Rough figures, taken from calculations and perturbed at random

Crystal, Symmetry, Case, Functional, Remark, Result
Cu2O, Pn-3m, "Fe on interstitial sites carrying total charge +1, cuprite, unpaired electrons: 3", approximate r2SCAN, "The search reached its limit of time before it had tried every likely hop, so a lower path is likelier than usual; The lowest form's or the saddle's largest moves, in the smaller cell and then in HSE06, add up to over 0.8 Å, so HSE06's value is less sure", migration barrier (in all three dimensions) 0.44 eV
litharge-type SnO, -, "interstitial Mn atoms with charge +2, unpaired electrons: 5", approximate r2SCAN, -, migration barrier (within the (0 0 1) plane) 0.31 eV
bulk hexagonal BN, -, interstitial Ag atoms with charge +1, approximate r2SCAN, -, activation energy for migration (within the (0 0 1) plane) 0.44 eV
Al2O3, -, "Pd atom at an interstitial site carrying total charge 0, corundum", approximate r2SCAN, -, migration barrier (within the (0 0 1) plane) 1.47 eV
4H-SiC, -, "Al on the Si site paired with a Si vacancy [-2], unpaired electrons: 3", approximate r2SCAN, "The lowest form has the vacancy as far from the guest as the definition allows, so they may repel, and be kept together only by the definition; If the spin changes on the way, to 1 unpaired electrons, the barrier in r2SCAN could be as low as 3.64 eV", rate-limiting migration barrier (within the (0 0 1) plane) 3.46 eV
Ni, -, "vacancy-mediated W_Ni (V_Ni partner), fcc", approximate r2SCAN, -, migration energy (in all three dimensions) 1.35 eV
rutile tin dioxide, -, "diffusion of interstitial vanadium, q=+4, unpaired electrons: 1", approximate r2SCAN, -, migration barrier (along [0 0 1]) 1.07 eV
SiO2, -, "interstitial Ga atom in charge state +1, α-quartz", approximate r2SCAN, -, migration barrier (along [0 0 1]) 0.04 eV
zinc-blende InP, -, "Se substituting P and migrating via a P vacancy, q = +2", approximate HSE06, "The guest and the vacancy have formal charges of one sign, so they may repel, and be kept together only by the definition", migration barrier (in all three dimensions) 2.82 eV
Si, Fd-3m, "interstitial S diffusion, diamond-cubic, charge 0", approximate r2SCAN, -, rate-limiting migration barrier (in all three dimensions) 1.43 eV